Formula & Symmetry & Theory & Result \\
\hline
CaBiCuTe3 & P21/m & ML-r²SCAN+rVV10 & elastic constant C$_{13}$ 27 GPa \\
Y2RuAg & Fm-3m & ML-DFT (r2SCAN) & shear sound velocity 2.13 km s⁻¹ \\
CaRuIrIn & R3 & ML-DFT (r2SCAN) & B/G 3.31 \\
Ba$_{3}$V$_{2}$O$_{2}$(PO$_{4}$)$_{4}$ & P$\bar{1}$ & ML-hybrid DFT (HSE06) & estimated direct band gap 3.35 eV \\
Sr$_{4}$As$_{2}$O & Cmce & ML-r²SCAN+rVV10 & specific heat capacity at constant volume c$_{V}$ (T = 298 K) 0.320 J/g·K \\
BaInAl & P63/mmc & ML-DFT (r2SCAN) & largest intraband plasma frequency 2.54 eV \\
V$_{6}$Ga$_{7}$ & R$\bar{3}$m & ML-DFT (r2SCAN) & λ × ρ$_{0}$ 30.5 ×10⁻¹⁶ Ω m² \\
Ta$_{2}$Nb$_{4}$Ge$_{3}$O$_{18}$ & P$\bar{1}$ & ML-DFT (r2SCAN) & estimated E$_{gap}$ with SO coupling 2.08 eV \\
K$_{2}$Mg$_{2}$PdF$_{10}$ & P$\bar{1}$ & ML-r²SCAN shifted to the HSE06 gap & Abbe number (ν$_{d}$) 36.8 \\
Ca$_{10}$In$_{3}$Ga$_{4}$Sb$_{11}$Te$_{6}$ & Pmm2 & ML-DFT (r2SCAN) & average sound velocity 2.51 km s⁻¹ \\
La8Sn7VO24 & Pm-3m & ML-r²SCAN+U & abs(P(E$_{F}$)) 32.7 % \\
Ba$_{2}$NiCu$_{3}$Sb$_{4}$ & P$\bar{4}$m2 & ML-DFT (r2SCAN) & optical reflectivity R at 450 nm 42.3 % \\